# Approximate values from a learned model

trigonal Ti2O(0001)/rhombohedral GeSb2Te4(0001) interface | ML-r²SCAN+rVV10 with HSE06 band edges (remark: this method failed a lab check) | n-type Schottky barrier height -0.16 eV
hexagonal Ti(10-11)/fluorite CaF2(111) interface | ML-r²SCAN+rVV10 with HSE06 band edges (remark: this method failed a lab check) | n-type Schottky barrier height 2.11 eV
MAX-phase V2GaC(0001)/tetragonal LaCuOSe(100) interface | ML-r²SCAN+rVV10 with HSE06 band edges (remark: this method failed a lab check) | n-type Schottky barrier height 1.11 eV
P4/mmm TaRu(101) on Fm-3m AgCl(100) | ML-r²SCAN+rVV10 with HSE06 band edges (remark: this method failed a lab check) | n-type Schottky barrier height 0.47 eV